ML-r2SCAN+U predicts that Sr₂CrO₃Br (space group P4/nmm) (remark: without LO-TO splitting) has an ω_max(Γ) of 661 cm-1.

ML-HSEsol predicts that Rb₂MgTiSe₄ (space group Fddd) (remark: without LO-TO splitting) has an ω_max(Γ) of 411 cm-1.

ML-r2SCAN+rVV10 predicts that CdInAlTe3S (space group P1) (remark: without LO-TO splitting) has an ω_max(Γ) of 404 cm-1.

ML-r2SCAN predicts that NaEuCa2Cl8 (space group I422) (remark: without LO-TO splitting) has an ω_max(Γ) of 258 cm-1.